crystal; theory; remark; density [g/cm³]
amorphous Cu42Ta44Zr14; ML-r2SCAN meta-GGA; a learned potential made the glass; 12.16
melt-quenched amorphous Ti–As–Se (40 at.% Ti, 45 at.% As and 15 at.% Se); ML-r²SCAN+rVV10; a learned potential made the glass; 4.97
melt-quenched amorphous zirconium silicon oxide (Si/(Zr+Si) = 0.35); ML-r²SCAN+rVV10; a learned potential made the glass; 4.34
amorphous Fe83B11In6; ML-r2SCAN meta-GGA; a learned potential made the glass; 7.56
amorphous Ta82B10Na8; ML-r2SCAN meta-GGA; a learned potential made the glass; 14.23
melt-quenched amorphous GaMgOx (Ga:Mg = 59:41); ML-r²SCAN+rVV10; a learned potential made the glass; 4.42
amorphous Mg67Al33 oxynitride with 6% N; ML-r²SCAN+rVV10; a learned potential made the glass; 2.98
amorphous Ta63Bi21U8Zn8 oxide; ML-r²SCAN+rVV10; a learned potential made the glass; 7.70
melt-quenched amorphous ZrTeAlOx (Zr:Te:Al = 69:20:11); ML-r²SCAN+rVV10; a learned potential made the glass; 5.26
melt-quenched amorphous Al-Zr-Hf-O-N (cation ratio Al:Zr:Hf = 75:13:12, N/(N+O) = 0.54); ML-r²SCAN+rVV10; a learned potential made the glass; 4.55
a-Fe–Co–P (75 at.% Fe, 13 at.% Co and 12 at.% P); ML-r2SCAN meta-GGA; a learned potential made the glass; 7.47
amorphous Co68B24Sc8; ML-r2SCAN meta-GGA; a learned potential made the glass; 7.47
a-Ni–Ti–Co (69 at.% Ni, 25 at.% Ti and 6 at.% Co); ML-r2SCAN meta-GGA; a learned potential made the glass; 7.87
melt-quenched amorphous tin titanium oxide (Sn0.96Ti0.04O2); ML-r²SCAN+rVV10; a learned potential made the glass; 6.47
amorphous Si56Co44 oxide; ML-r²SCAN+rVV10; a learned potential made the glass; 3.14
amorphous Sb29Mg17Se54; ML-r²SCAN+rVV10; a learned potential made the glass; 4.86
amorphous Sn81As7Zr7Ga5 oxide; ML-r²SCAN+rVV10; a learned potential made the glass; 6.29
melt-quenched amorphous GaSiMgSnOx (Ga:Si:Mg:Sn = 31:25:24:20); ML-r²SCAN+rVV10; a learned potential made the glass; 4.36
melt-quenched amorphous ZrYOx (Zr:Y = 66:34); ML-r²SCAN+rVV10; a learned potential made the glass; 5.41
melt-quenched amorphous SrHfAlZrOx (Sr:Hf:Al:Zr = 34:28:25:13); ML-r²SCAN+rVV10; a learned potential made the glass; 5.66
amorphous Ti51Mg38Ni11 oxide; ML-r²SCAN+rVV10; a learned potential made the glass; 3.80
melt-quenched amorphous Si-Ca-Mg-O-N (cation ratio Si:Ca:Mg = 64:28:8, N/(N+O) = 0.22); ML-r²SCAN+rVV10; a learned potential made the glass; 2.78
a-Ir–Ta–B (66 at.% Ir, 4 at.% Ta and 30 at.% B); ML-r2SCAN meta-GGA; a learned potential made the glass; 15.94
melt-quenched amorphous Ta-Bi-O-N (cation ratio Ta:Bi = 73:27, N/(N+O) = 0.32); ML-r²SCAN+rVV10; a learned potential made the glass; 8.65
melt-quenched amorphous As–Te–Se (18 at.% As, 46 at.% Te and 36 at.% Se); ML-r²SCAN+rVV10; a learned potential made the glass; 5.12
melt-quenched amorphous Hf-Zr-O-N (cation ratio Hf:Zr = 92:8, N/(N+O) = 0.12); ML-r²SCAN+rVV10; a learned potential made the glass; 9.37
a-Fe–Ti–B (83 at.% Fe, 4 at.% Ti and 13 at.% B); ML-r2SCAN meta-GGA; a learned potential made the glass; 7.32
melt-quenched amorphous YHfInOx (Y:Hf:In = 60:20:20); ML-r²SCAN+rVV10; a learned potential made the glass; 6.38
melt-quenched amorphous In-W-O (cation ratio In:W = 52:48); ML-r²SCAN+rVV10; a learned potential made the glass; 6.51
amorphous W35Pt36Si16Co13; ML-r2SCAN meta-GGA; a learned potential made the glass; 15.89
melt-quenched amorphous LaHfZrScOx (La:Hf:Zr:Sc = 51:22:14:13); ML-r²SCAN+rVV10; a learned potential made the glass; 6.58
amorphous Ti69Bi31 oxide; ML-r²SCAN+rVV10; a learned potential made the glass; 5.78